| crystal | space group | system | method | remark | result |
|---|---|---|---|---|---|
| Y3Cr2N6 | No. 12 | - | ML-DFT-r2SCAN | - | bulk modulus B_0 157 GPa |
| InAlSb2 | No. 122 | H_i, at the chemical potential limit most favorable to the defect | ML-r2SCAN+rVV10 with HSE06 band edges | further charges may be stable | formation energy (E_F = E_g/2) 1.8 eV |
| interface of Ge with Hg0.25Zn0.75S0.5Te0.5, (001) orientation, at the in-plane lattice constant of Al | - | - | ML-HSE06 + SOC | this method failed a lab check | conduction band discontinuity ΔE_c (positive if higher in Hg0.25Zn0.75S0.5Te0.5) 0.0 eV |
| DyScIn2Se6 | No. 26 | - | ML-HSE06+D3 | 4f levels left out | estimated bandgap energy 1.8 eV |
| HgPd3Te4(0001) | No. 164 | - | ML-BEEF-vdW, on RPBE's structures | - | BEEF-vdW adsorption energy of CO -0.1 eV |
| Ba3Pd3Sn | No. 63 | - | ML-DFT-r2SCAN | - | estimated bandgap energy 0.0 eV |
| interface of β-Al0.75In0.25GaO3 with β-(Al0.75Ga0.25)2O3, (−201) orientation, at the in-plane lattice constant of β-Al0.25Ga1.75O3 | - | - | an ML model of a dielectric-dependent hybrid + SOC | this method failed a lab check | conduction band discontinuity ΔE_c (positive if higher in β-Al1.5Ga0.5O3) 0.7 eV |
| HfO2–Zr3Be interface | - | - | ML-DFT-r2SCAN | a learned potential made the glass | work per unit area to separate the interface without relaxation 3.7 J m⁻² |
| 1L MoSSe (S side down)/graphite interface | - | - | ML-r2SCAN+rVV10 | - | energy per unit area to separate the interface into unrelaxed slabs 0.3 J m⁻² |
| HgCd2Te2Se | Cmc21 | Li on Hg's site | ML-DFT-HSE06 | further charges may be stable | (0/−) charge transition level above the VBM 0.0 eV |
| Li3PO4(110) with a Sb(0001) overlayer | - | - | ML-r2SCAN+rVV10 with HSE06 band edges | - | n-type Schottky barrier height 5.3 eV |
| PuNbAl3Co2 | No. 123 | - | ML-DFT-r2SCAN | - | ω_p 2.2 eV |